Machine-learning estimates, not calculations

At the ML-estimated r2SCAN+rVV10 level, the monoclinic Cu2SiS3(010)/cubic Rb2PbCl6(110) interface shows a work of separation of 0.48 J/m2.